Estimates, from a fitted model

Fe2C15Br2N8O has an ML-estimated mean atomic volume of 18.47 Å³.